Properties predicted by machine learning for real and hypothetical materials (not first-principles results)

Q: What does an ML model of a dielectric-dependent hybrid with spin–orbit coupling give for β-In0.25Ga1.75O3/β-Al0.5In0.5GaO3 on β-Al0.25Ga1.75O3(010) (remark: this method failed a lab check)?
A: The hole barrier from the first layer into the second is -0.25 eV.

Q: What does ML-r²SCAN give for the (101) surface of LiInGe3 (space group I-4)?
A: The work function is 4.03 eV.

Task: estimate the ML-r²SCAN result for SrMgRh4 (space group F-43m).
Answer: formation energy -0.22 eV/atom

Task: estimate the ML-r²SCAN+rVV10 result for Mg(0001)/C-terminated WC(0001) (remark: this method failed a lab check).
Answer: work of separation 4.44 J/m²